Estimates from a network trained on simulations for real and hypothetical materials (not simulated directly)

A neutral S vacancy in ZnNi2S3 (P-3m1) (S-rich) was studied in ML-r²SCAN, where its ΔEf equals 2.01 eV.
Within ML-r2SCAN+rVV10, the neutral Ga vacancy in ordered Ga₀.₈₇₅Al₀.₁₂₅N (#216) (Ga-rich limit) is found to have a ΔEf of 7.42 eV.
Within ML-r²SCAN, the neutral In vacancy in In₄W (#8) (In-rich limit) is found to have a ΔEf of 1.13 eV.
Within ML-r²SCAN, the neutral Ru vacancy in GaAl₂Ru (#63) (Ru-rich limit) is found to have a ΔEf of 3.06 eV.
The neutral Cu vacancy in CuSi₂ (#225) (Cu-rich limit) was studied in ML-r²SCAN, where its ΔEf equals 0.52 eV.
Within ML-r2SCAN+rVV10, the neutral S vacancy in In₂C₂Se₅S₄ (#5) (S-rich limit) is found to have a ΔEf of 1.13 eV.
Within ML-r²SCAN, a neutral La vacancy in LaV4Sn2 (I4/mcm) (La-rich) is found to have a ΔEf of 3.53 eV.
The neutral O vacancy in VNb₃BaO₆ (#99) (O-rich limit) was studied in ML-r²SCAN, where its ΔEf equals 5.86 eV.
The neutral Te vacancy in NbCs₃TeS₃ (#6) (Te-rich limit) was studied in ML-r²SCAN, where its ΔEf equals 3.14 eV.
A neutral N vacancy in Ta2W2C3N (Cmm2) (N-rich) was studied in ML-r²SCAN, where its ΔEf equals 1.95 eV.
The neutral S vacancy in Th₂S₃ (#62) (S-rich limit) was studied in ML-r2SCAN+rVV10, where its ΔEf equals 4.42 eV.
A neutral S vacancy in La2S3 (Ia-3) (S-rich) was studied in ML-r2SCAN+rVV10, where its ΔEf equals 4.80 eV.
Within ML-r²SCAN, the neutral N vacancy in Li₂CN₂ (#164) (N-rich limit) is found to have a ΔEf of 4.04 eV.
Within ML-r²SCAN, the neutral Ta vacancy in TaZr (#129) (Ta-rich limit) is found to have a ΔEf of 2.36 eV.
Within ML-r²SCAN, the neutral F vacancy in LaSeO₄F (#12) (F-rich limit) is found to have a ΔEf of 4.41 eV.
Within ML-r²SCAN, the neutral In vacancy in InTb₂Te (#63) (In-rich limit) is found to have a ΔEf of 2.60 eV.
Within ML-r²SCAN, the neutral Al vacancy in AlCuY (#62) (Al-rich limit) is found to have a ΔEf of 2.15 eV.
The neutral O vacancy in NbMgSmCaO₆ (#7) (O-rich limit) was studied in ML-r2SCAN+U, where its ΔEf equals 6.82 eV.
The neutral Si vacancy in Ga₃La₄Si (#25) (Si-rich limit) was studied in ML-r²SCAN, where its ΔEf equals 2.37 eV.
The neutral Si vacancy in Zn₃NiY₂Si₄ (#115) (Si-rich limit) was studied in ML-r²SCAN, where its ΔEf equals 0.28 eV.
Within ML-r2SCAN+rVV10, the neutral Ga vacancy in GaCd₂Y₂NaTe₄S₃ (#31) (Ga-rich limit) is found to have a ΔEf of 3.38 eV.
The neutral O vacancy in TaTlO₃ (#99) (O-rich limit) was studied in ML-r²SCAN, where its ΔEf equals 5.51 eV.
Within ML-r²SCAN, the neutral Sb vacancy in Sb₆CSe₂ (#12) (Sb-rich limit) is found to have a ΔEf of 0.63 eV.
A neutral S vacancy in Zn5Al4S11 (P1) (S-rich) was studied in ML-r2SCAN+rVV10, where its ΔEf equals 3.50 eV.
Within ML-r²SCAN, the neutral Rh vacancy in RhSc₂ (#139) (Rh-rich limit) is found to have a ΔEf of 2.81 eV.
Within ML-r²SCAN, a neutral V vacancy in VPtAs (Pnma) (V-rich) is found to have a ΔEf of 1.15 eV.
Within ML-r²SCAN, the neutral O vacancy in Ru₄CdPb₃O₁₄ (#166) (O-rich limit) is found to have a ΔEf of 0.43 eV.
The neutral Co vacancy in Co₂BiYSe₅ (#11) (Co-rich limit) was studied in ML-r2SCAN+rVV10, where its ΔEf equals 0.75 eV.
The neutral Po vacancy in Cd₅TePo₄ (#82) (Po-rich limit) was studied in ML-r2SCAN+rVV10, where its ΔEf equals 2.06 eV.
A neutral B vacancy in Ta3BeB3 (Cmcm) (B-rich) was studied in ML-r²SCAN, where its ΔEf equals 2.72 eV.
Within ML-r²SCAN, a neutral Ba vacancy in Ba4ZnO5 (P1) (Ba-rich) is found to have a ΔEf of 6.17 eV.
Within ML-r2SCAN+rVV10, the neutral Al vacancy in SnAl₂Se (#122) (Al-rich limit) is found to have a ΔEf of 1.46 eV.